According to ML-r²SCAN+rVV10 shifted to the HSE06 gap, ErSeBr (Pnma) has a double refraction at long wavelengths of 0.122.
At the ML-r²SCAN+rVV10 shifted to the HSE06 gap level, KInTe4Cl3 (Pm) shows a double refraction at long wavelengths of 0.91.
According to ML-r²SCAN+rVV10 shifted to the HSE06 gap, C6H10Cl2Zn2B2O2 (C2/c) has a double refraction at long wavelengths of 0.104.
At the ML-r²SCAN+U shifted to the HSE06 gap level, MgCoAs2O7 (P-1) shows a double refraction at long wavelengths of 0.047.
At the ML-r²SCAN+rVV10 shifted to the HSE06 gap level, C9H12V2O6 (P1) shows a double refraction at long wavelengths of 0.166.
At the ML-r²SCAN+rVV10 shifted to the HSE06 gap level, K2CsRhF6 (P-3m1) shows a double refraction at long wavelengths of 0.0117.
According to ML-r²SCAN shifted to the HSE06 gap, Rb2CrS3 (C2/m) has a double refraction at long wavelengths of 0.34.
According to ML-r²SCAN+rVV10 shifted to the HSE06 gap, Ge7F13As3 (P-1) has a double refraction at long wavelengths of 0.148.